Calculated results with some random noise added

diamond cubic silicon [Fd-3m, cubic], substitutional Al atom next to Ni at an interstitial site (Al_Si–Ni_i) by approximate HSE06 → binding energy (positive if they attract) (Al_Si(-1) + Ni_i(0) + h⁺ → Al_Si–Ni_i(0)) 0.52 eV
monoclinic hafnium oxide [P21/c, monoclinic], Al substituting for Hf next to Li at an interstitial site (Al_Hf–Li_i) by approximate HSE06 (remark: some electrons of Al_Hf–Li_i(-1) may be the host's own) → binding energy (positive if they attract) (Al_Hf(-1) + Li_i(0) → Al_Hf–Li_i(-1)) 0.58 eV
diamond-cubic germanium, N–vacancy pair (N_Ge–V_Ge) by approximate HSE06 → binding energy (positive if they attract) (N_Ge(+1) + v_Ge(-1) → N_Ge–v_Ge(0)) 1.78 eV
zinc-blende GaP [F-43m], Zn on Ga's site next to Zn on Ga's site by approximate HSE06 → binding energy (positive if they attract) (Zn_Ga(-1) + Zn_Ga(-1) + h⁺ → Zn_Ga–Zn_Ga(-1)) -0.35 eV
alpha-quartz silica, Al substituting for Si next to N substituting for O (Al_Si–N_O) by approximate HSE06 → binding energy (positive if they attract) (Al_Si(-1) + N_O(0) → Al_Si–N_O(-1)) -0.54 eV
HfZrO4 [Pc], F on O's site next to Y on Zr's site, an ordered alloy by approximate HSE06 → binding energy (positive if they attract) (F_O(+1) + Y_Zr(-1) → F_O–Y_Zr(0)) 0.9 eV
tetragonal hafnium silicate [I41/amd, tetragonal], B substituting for Si next to F substituting for O (B_Si–F_O) by approximate HSE06 → binding energy (positive if they attract) (B_Si(0) + F_O(+1) → B_Si–F_O(+1)) 1.12 eV
monoclinic ZrO2 [P21/c], Ga on Zr's site next to Ga on Zr's site by approximate HSE06 → binding energy (positive if they attract) (Ga_Zr(-1) + Ga_Zr(-1) → Ga_Zr–Ga_Zr(-2)) -0.09 eV
monoclinic IGZO [P2/m, monoclinic], W substituting for In next to H at an interstitial site (W_In–H_i), compositionally ordered alloy by approximate HSE06 → binding energy (positive if they attract) (W_In(+1) + H_i(+1) → W_In–H_i(+2)) 0.2 eV
corundum (alumina), Cl substituting for O next to Si substituting for Al (Cl_O–Si_Al) by approximate HSE06 (remark: Cl_O–Si_Al(-2) has rearranged away from the named sites; the host may rearrange around Cl_O–Si_Al(-2); the host may rearrange around Cl_O(-1)) → binding energy (positive if they attract) (Cl_O(-1) + Si_Al(-1) → Cl_O–Si_Al(-2)) 2.34 eV
wurtzite aluminum nitride [P63mc, hexagonal], Sc substituting for Al next to Si substituting for Al (Sc_Al–Si_Al) by approximate HSE06 → binding energy (positive if they attract) (between neutral defects) 0.44 eV
ZrSiO4 [I41/amd], vacancy of Si next to interstitial H by approximate HSE06 (remark: the host may rearrange around v_Si–H_i(0); v_Si(0) can rearrange into a lower defect; the host may rearrange around v_Si(0); v_Si can rearrange into a lower defect) → binding energy (positive if they attract) (between neutral defects) 5.72 eV
wurtzite beryllium oxide, B substituting for Be next to an O monovacancy (B_Be–V_O) by approximate HSE06 (remark: B_Be–v_O(-5) can rearrange into a lower defect; B_Be–v_O(-5) is lower with its parts further apart; some electrons of B_Be–v_O(-5) may be the host's own; B_Be–v_O(-5) may not be converged; B_Be–v_O can rearrange into a lower defect) → binding energy (positive if they attract) (B_Be(-3) + v_O(-2) → B_Be–v_O(-5)) 0.29 eV
rock-salt magnesium oxide, F substituting for O next to F substituting for O (F_O–F_O) by approximate HSE06 → binding energy (positive if they attract) (F_O(+1) + F_O(+1) + 2 e⁻ → F_O–F_O(0)) 0.97 eV
4H-silicon carbide [P63mc, hexagonal], S substituting for C next to a C interstitial (S_C–C_i) by approximate HSE06 (remark: S_C–C_i(0) has rearranged away from the named sites) → binding energy (positive if they attract) (between neutral defects) 3.09 eV
β-silicon nitride, B substituting for Si next to C substituting for Si (B_Si–C_Si) by approximate HSE06 → binding energy (positive if they attract) (B_Si(0) + C_Si(0) → B_Si–C_Si(0)) 0.41 eV
monoclinic gallium oxide, C substituting for O next to Ca substituting for Ga (C_O–Ca_Ga) by approximate HSE06 (remark: the host may rearrange around C_O–Ca_Ga(+3); C_O–Ca_Ga(+3) may not be converged) → binding energy (positive if they attract) (C_O(+4) + Ca_Ga(-1) → C_O–Ca_Ga(+3)) 1.12 eV
bixbyite indium oxide [Ia-3, cubic], Hf substituting for In next to an O interstitial (Hf_In–O_i) by approximate HSE06 → binding energy (positive if they attract) (Hf_In(+1) + O_i(-2) → Hf_In–O_i(-1)) 1.46 eV
hexagonal gallium nitride, S substituting for N next to Zn substituting for Ga (S_N–Zn_Ga) by approximate HSE06 → binding energy (positive if they attract) (Fermi level at the valence band's top) 0.72 eV
zinc-blende gallium arsenide, Sn substituting for Ga next to Sn substituting for Ga (Sn_Ga–Sn_Ga) by approximate HSE06 → binding energy (positive if they attract) (Sn_Ga(+1) + Sn_Ga(+1) → Sn_Ga–Sn_Ga(+2)) -0.02 eV
C [Fd-3m], Sn on C's site next to interstitial H by approximate HSE06 → binding energy (positive if they attract) (Sn_C(0) + H_i(+1) → Sn_C–H_i(+1)) 1 eV